Estimates from a network trained on simulations for possibly hypothetical materials (not first-principles results):

At the ML-r2SCAN with HSE06 band edges level, interstitial Zn in Bi2ZnVO6 (space group P4mm) (in the growth that favours it most) (remark: further charges may be stable) shows a formation energy (E_F = E_g/2) of 2.1 eV. According to ML-r2SCAN with HSE06 band edges, V(Ba) in double perovskite Ba2InNbO6 (under the most favorable growth conditions for the defect) (remark: further charges may be stable) has a formation energy (E_F = E_g/2) of 0.4 eV.